Output of a DFT surrogate for known or invented materials

formula; functional; electron Schottky barrier [eV]
Os(0001) on SiC(10−10) (4H structure); ML-r2SCAN+rVV10 with HSE06 band edges; 1.83
CoAl(110) coating on Nb₂O₅(110); ML-r2SCAN+rVV10 with HSE06 band edges; 0.72
Na(110) coating on YVO₄(100); ML-r2SCAN+rVV10 with HSE06 band edges; 0.09
Ru(0001) coating on LaAlO₃(10−10); ML-r2SCAN+rVV10 with HSE06 band edges; 2.08
Fe(110) coating on BP(110); ML-r2SCAN+rVV10 with HSE06 band edges; 1.19
Pt(111) coating on MgO(001); ML-r2SCAN+rVV10 with HSE06 band edges; 4.45
Cu₃Au(111) coating on TiO2-terminated SrTiO₃(001); ML-r2SCAN+rVV10 with HSE06 band edges; 0.32
Rh(111) on NaTaO3(001) (orthorhombic perovskite structure); ML-r2SCAN+rVV10 with HSE06 band edges; 0.68